Estimates for ideal, clean interfaces

Q: What does ML-predicted r2SCAN+rVV10 give for the Pt2B(0001) [P63/mmc]/Na3Sb(10-10) [P63/mmc] interface (remark: this method failed a lab check: work of separation)?
A: The work of interfacial separation is 1.52 J m-2.

Task: estimate the ML-predicted r2SCAN+rVV10 result for the Ti3SiC2(10-12) [P63/mmc]/CuGaO2(01-12) [R-3m] interface (remark: this method failed a lab check: work of separation).
Answer: work of interfacial separation 2.15 J m-2

Task: estimate the ML-predicted r2SCAN+rVV10 result for the CoSi(100) [P213]/Cu2CdSnTe4(001) [I-42m] interface (remark: this method failed a lab check: work of separation).
Answer: work of interfacial separation 1.53 J m-2

Task: estimate the ML-predicted r2SCAN+rVV10 result for the ZnTe(100) [F-43m]/Cu2ZnGeTe4(100) [I-4] interface.
Answer: work of interfacial separation 1.23 J m-2

Task: estimate the ML-predicted r2SCAN+rVV10 result for the ScS(100) [Fm-3m]/InP(100) [F-43m] interface (remark: this method failed a lab check: work of separation).
Answer: work of interfacial separation 0.88 J m-2

Q: What does ML-predicted r2SCAN+rVV10 give for the YGe3(010) [Cmcm]/PtGe(001) [Pnma] interface?
A: The work of interfacial separation is 2.43 J m-2.

Task: estimate the ML-predicted r2SCAN+rVV10 result for ZnGa2O4(001) (spinel structure) with a NiAl(110) overlayer (remark: this method failed a lab check: a work of adhesion's change between two substrates).
Answer: work of separation (WoS) 1.23 J m-2

Q: What does ML-predicted r2SCAN+rVV10 give for the VN(100) [Fm-3m]/Zr2Ni(211) [I4/mcm] interface?
A: The work of interfacial separation is 3.47 J m-2.

Q: What does ML-predicted r2SCAN+rVV10 give for Zn(0001) on Ga-ended Ti2GaC(0001) (211 MAX structure) (remark: this method has passed no lab check, and failed one on pairs that react)?
A: The work of separation (WoS) is 1.72 J m-2.

Q: What does ML-predicted r2SCAN+rVV10 give for Pnma Mg2SiO4(101) on F-43m BeTe(110)?
A: The work of interfacial separation is 1.39 J m-2.

Q: What does ML-predicted r2SCAN+rVV10 give for Im-3m K(110) on R-3m Sr3V2O8(01-15) (remark: this method failed a lab check: work of separation)?
A: The work of interfacial separation is 0.61 J m-2.

Task: estimate the ML-predicted r2SCAN+rVV10 result for the ThN(111) [Fm-3m]/TiB2(10-12) [P6/mmm] interface.
Answer: work of interfacial separation 3.37 J m-2